Approximate values: calculated results with some random noise added.

The migration barrier (within the (0 0 1) plane) obtained with approximate r2SCAN for diffusion of Si-site Sn via Si vacancies in 4H-silicon carbide (charge state 0, unpaired electrons: 2) is about 5.96 eV.
The approximate r2SCAN migration barrier (in all three dimensions) for He interstitial migration in fcc copper is 0.2 eV.
The approximate HSE06 data give the migration barrier (along [0 0 1]) for Hf migration by the interstitial mechanism in ZrSiO4 (I41/amd, zircon-type, charge +2) (remark: In r2SCAN a form with the displaced host atom further from the guest, or the host further rearranged, lies up to 0.1 eV below the lowest compact form) as about 0.90 eV.
Our approximate r2SCAN estimate of the migration barrier (along [0 0 1]) for Ti interstitial migration in zircon-type hafnium orthosilicate (charge state +2, unpaired electrons: 2) is 0.24 eV.
Our approximate r2SCAN estimate of the migration barrier (in all three dimensions) for Pt interstitial migration in bixbyite scandia (charge state 0) is about 1.50 eV.
[approximate HSE06] The migration barrier (in all three dimensions) for Zn interstitial migration in zinc-blende gallium antimonide (charge state 0) (remark: At the lowest form or the saddle a carrier is only weakly bound, and spreads over much of the supercell) is 1.00 eV.
Approximate r2SCAN predicts the migration barrier (in all three dimensions) for Ti migration by the vacancy mechanism in Ni (Fm-3m, fcc, on Ni's site, paired with a vacancy of Ni) to be 1.74 eV.
When Ar interstitial migration in ordered zinc-blende Si₀.₅Ge₀.₅ (charge state 0) is treated with approximate HSE06, the migration barrier (in all three dimensions) is about 1.25 eV.
With exchange and correlation described by approximate r2SCAN, the migration barrier (in all three dimensions) for Ga interstitial migration in zinc-blende ZnTe (charge state +1) is about 1.24 eV.
Evaluating the migration barrier (along [0 0 1]) for Cu interstitial migration in zircon-type ZrSiO₄ (charge state +2, unpaired electrons: 1) with approximate r2SCAN gives 0.37 eV.
For Zr interstitial migration in orthorhombic yttrium trifluoride (charge state +2, unpaired electrons: 2) (remark: If the spin changes on the way, to 0 unpaired electrons, the barrier in r2SCAN could be as low as 1.15 eV, or lower if opposite spins part; If the spin changes on the way, to 0 unpaired electrons, the barrier in HSE06 could be as low as 1.09 eV, or lower if opposite spins part), the migration barrier (along [0 1 0]) expected from approximate HSE06 is 1.65 eV.
In the case of vanadium interstitial migration in zinc-blende gallium(III) phosphide (charge state +2, unpaired electrons: 3), the migration barrier (in all three dimensions) from approximate r2SCAN is about 1.71 eV.
The entry for Mo migration by the vacancy mechanism in TiSi2 (Fddd, C54, on Ti's site, paired with a vacancy of Ti) (remark: In r2SCAN the search met a form with two or more host atoms on other elements' sites, 1.2 eV under the path's top) records the approximate r2SCAN migration barrier (in all three dimensions) as about 5.09 eV.
For S interstitial migration in zinc-blende aluminum arsenide (charge state -2), the approximate r2SCAN migration barrier (in all three dimensions) is 1.3 eV.
